Machine-learning estimates, not calculations

{"compound": "P4/mmm CoPt(100) on Pbam Bi2Al4O9(001)", "method": "ML-predicted r2SCAN+rVV10", "remark": "this method failed a lab check: work of separation", "interface separation energy [J/m2]": 1}
{"compound": "rhombohedral KLaTe2 (0001) with a cubic ZrO2 (111) overlayer", "method": "ML-predicted r2SCAN+rVV10", "interface separation energy [J/m2]": 0.2}
{"compound": "Fm-3m HfN(100) on P63cm GdInO3(10-10)", "method": "ML-predicted r2SCAN+rVV10", "remark": "this method failed a lab check: work of separation", "interface separation energy [J/m2]": 2.4}
{"compound": "Fd-3m Bi2Ir2O7(100) on Pm-3m FeCo(110)", "method": "ML-predicted r2SCAN+rVV10", "interface separation energy [J/m2]": 2.3}
{"compound": "SnSe (100) [Pnma] with a hexagonal YCo5 (10-10) overlayer", "method": "ML-predicted r2SCAN+rVV10", "remark": "this method failed a lab check: work of separation", "interface separation energy [J/m2]": 2}
{"compound": "tetragonal Cu2CdGeTe4 (001) with a cubic Ir3Ge7 (100) overlayer", "method": "ML-predicted r2SCAN+rVV10", "remark": "this method failed a lab check: work of separation", "interface separation energy [J/m2]": 1.2}
{"compound": "Fm-3m Al(100) on Immm Rb2PtS2(011)", "method": "ML-predicted r2SCAN+rVV10", "remark": "this method failed a lab check: work of separation", "interface separation energy [J/m2]": 0.4}
{"compound": "monoclinic BiO2 (100) with a hexagonal ZrTe (10-10) overlayer", "method": "ML-predicted r2SCAN+rVV10", "remark": "this method failed a lab check: work of separation", "interface separation energy [J/m2]": 0.3}
{"compound": "Amm2 KNbO3(100) on F-43m CdS(100)", "method": "ML-predicted r2SCAN+rVV10", "interface separation energy [J/m2]": 1}
{"compound": "hexagonal Li3N (10-10) with a TaN (10-11) [P-62m] overlayer", "method": "ML-predicted r2SCAN+rVV10", "remark": "this method failed a lab check: work of separation", "interface separation energy [J/m2]": 1.7}
{"compound": "trigonal HfSe2 (0001) with a hexagonal Zr (0001) overlayer", "method": "ML-predicted r2SCAN+rVV10", "remark": "this method failed a lab check: work of separation", "interface separation energy [J/m2]": 1.7}
{"compound": "I41/amd TiO2(101) on P63mc InN(10-10)", "method": "ML-predicted r2SCAN+rVV10", "interface separation energy [J/m2]": 1}
{"compound": "cubic Cs (100) with a tetragonal IrO2 (110) overlayer", "method": "ML-predicted r2SCAN+rVV10", "interface separation energy [J/m2]": 1.9}
{"compound": "tetragonal Ag2BaGeS4 (001) with a tetragonal BaTe2 (112) overlayer", "method": "ML-predicted r2SCAN+rVV10", "interface separation energy [J/m2]": 0.6}
{"compound": "tetragonal RbN3 (100) with a rhombohedral Sb2Te2Se (0001) overlayer", "method": "ML-predicted r2SCAN+rVV10", "interface separation energy [J/m2]": 0.2}
{"compound": "tetragonal HgCdTe2 (112) [zincblende (110)] with a cubic Pt (110) overlayer", "method": "ML-predicted r2SCAN+rVV10", "remark": "this method failed a lab check: work of separation", "interface separation energy [J/m2]": 2.2}
{"compound": "cubic SiC2N4 (110) with an orthorhombic Pt2Ge3 (100) overlayer", "method": "ML-predicted r2SCAN+rVV10", "remark": "this method failed a lab check: work of separation", "interface separation energy [J/m2]": 0.5}
{"compound": "monoclinic TaAs2 (20-1) with a cubic Co2MnGe (110) overlayer", "method": "ML-predicted r2SCAN+rVV10", "interface separation energy [J/m2]": 2.7}
{"compound": "cubic RbF (100) with a tetragonal Mn2Au (001) overlayer", "method": "ML-predicted r2SCAN+rVV10", "remark": "this method failed a lab check: work of separation", "interface separation energy [J/m2]": 0.4}
{"compound": "cubic AuZn (100) with a cubic Th (100) overlayer", "method": "ML-predicted r2SCAN+rVV10", "interface separation energy [J/m2]": 3.1}
{"compound": "tetragonal ZnF2 (100) with a cubic Pt (111) overlayer", "method": "ML-predicted r2SCAN+rVV10", "remark": "this method failed a lab check: work of separation", "interface separation energy [J/m2]": 0.5}
{"compound": "P4/mbm Hf3Ge2(100) on Fd-3m Bi2Ir2O7(100)", "method": "ML-predicted r2SCAN+rVV10", "interface separation energy [J/m2]": 5.1}
{"compound": "Pb (001) in contact with Bi2O3 (−101)", "method": "ML-predicted r2SCAN+rVV10", "remark": "this method failed a lab check: a work of adhesion's change between two substrates", "work of interfacial separation per unit area [J/m2]": 0.6}
{"compound": "cubic InAs (110) with a rhombohedral GeTe (11-20) overlayer", "method": "ML-predicted r2SCAN+rVV10", "interface separation energy [J/m2]": 0.8}
{"compound": "monoclinic HfS3 (001) with a hexagonal LaGa2 (10-11) overlayer", "method": "ML-predicted r2SCAN+rVV10", "remark": "this method failed a lab check: work of separation", "interface separation energy [J/m2]": 1}
{"compound": "cubic TiNiSn (110) with a monoclinic As2S3 (010) overlayer", "method": "ML-predicted r2SCAN+rVV10", "interface separation energy [J/m2]": 1.8}
{"compound": "trigonal Ge2Sb2Te5 (0001) with a hexagonal WS2 (0001) overlayer", "method": "ML-predicted r2SCAN+rVV10", "interface separation energy [J/m2]": 0.3}
{"compound": "Na (110) in contact with TiAl-terminated Ti3AlC (111)", "method": "ML-predicted r2SCAN+rVV10", "remark": "this method has passed no lab check, and failed one on pairs that react", "work of interfacial separation per unit area [J/m2]": 1.2}
{"compound": "hexagonal Ho (0001) with a cubic RhSi (111) overlayer", "method": "ML-predicted r2SCAN+rVV10", "interface separation energy [J/m2]": 4.1}
{"compound": "tetragonal CdZnTe2 (112) [zincblende (110)] with a cubic Sr3BiN (110) overlayer", "method": "ML-predicted r2SCAN+rVV10", "interface separation energy [J/m2]": 0.7}
{"compound": "tetragonal MoSi2 (001) with a cubic HoTl (111) overlayer", "method": "ML-predicted r2SCAN+rVV10", "interface separation energy [J/m2]": 2.6}
{"compound": "cubic GaAs (110) with a cubic PrH2 (110) overlayer", "method": "ML-predicted r2SCAN+rVV10", "remark": "this method failed a lab check: work of separation", "interface separation energy [J/m2]": 1.7}